Approximate values from a learned model for real and hypothetical materials.

## In$_{0.5}$Al$_{0.5}$As$_{0.9375}$Sb$_{0.0625}$/InAs$_{0.125}$P$_{0.875}$ heterojunction (substrate: InP(001))
ML-HSE06 + SOC results
remark: this method failed a lab check
barrier height for holes going from In$_{0.5}$Al$_{0.5}$As$_{0.9375}$Sb$_{0.0625}$ to InAs$_{0.125}$P$_{0.875}$: 0.21 eV

## Al$_{0.25}$Ga$_{0.75}$N/In$_{0.3125}$Al$_{0.4375}$Ga$_{0.25}$N heterojunction (substrate: ZnO(0001))
ML-HSE06 + SOC results
remark: this method failed a lab check
barrier height for holes going from Al$_{0.25}$Ga$_{0.75}$N to In$_{0.3125}$Al$_{0.4375}$Ga$_{0.25}$N: -0.14 eV

## AlAs$_{0.1875}$Sb$_{0.8125}$/AlAs$_{0.375}$Sb$_{0.625}$ heterojunction (substrate: GaSb(001))
ML-HSE06 + SOC results
remark: this method failed a lab check
barrier height for holes going from AlAs$_{0.1875}$Sb$_{0.8125}$ to AlAs$_{0.375}$Sb$_{0.625}$: 0.04 eV

## InP/AlP0.25Sb0.75 on GaSb(001)
ML-HSE06 + SOC results
remark: this method failed a lab check
barrier height for holes going from InP to AlP$_{0.25}$Sb$_{0.75}$: -0.36 eV

## Al$_{0.1875}$Ga$_{0.8125}$N/ZnO heterojunction (substrate: GaN(0001))
ML-HSE06 + SOC results
remark: this method failed a lab check
barrier height for holes going from Al$_{0.1875}$Ga$_{0.8125}$N to ZnO: -0.23 eV

## GaP$_{0.6875}$Sb$_{0.3125}$/In$_{0.6875}$Al$_{0.25}$Ga$_{0.0625}$As$_{0.9375}$P$_{0.0625}$ heterojunction (substrate: In$_{0.375}$Al$_{0.625}$As(001))
ML-HSE06 + SOC results
remark: this method failed a lab check
barrier height for holes going from GaP$_{0.6875}$Sb$_{0.3125}$ to In$_{0.6875}$Al$_{0.25}$Ga$_{0.0625}$As$_{0.9375}$P$_{0.0625}$: 0.30 eV

## ZnSe/In$_{0.1875}$Al$_{0.8125}$As$_{0.375}$Sb$_{0.625}$ heterojunction (substrate: GaSb(110))
ML-HSE06 + SOC results
remark: this method failed a lab check
barrier height for holes going from ZnSe to In$_{0.1875}$Al$_{0.8125}$As$_{0.375}$Sb$_{0.625}$: -0.84 eV

## AlN/In0.3125Al0.6875N on In0.0625Al0.9375N(0001)
ML-HSE06 + SOC results
remark: this method failed a lab check
barrier height for holes going from AlN to In$_{0.3125}$Al$_{0.6875}$N: -0.75 eV